Values estimated by a neural network for real and hypothetical materials:

We ran ML-r²SCAN+rVV10 on the Ag(001)/YF₃(001) (β-YF3 type) interface (remark: this method failed a lab check) and found that its work of separation (WoS) is 0.55 J/m2. We ran ML-r²SCAN with HSE06 band edges on substitutional strontium on the potassium site (Sr(K)) in K₂UO₄ (I4/mmm, tetragonal) (remark: further charges may be stable) and found that its (1+/0) thermodynamic transition level above the valence band edge is 2.92 eV.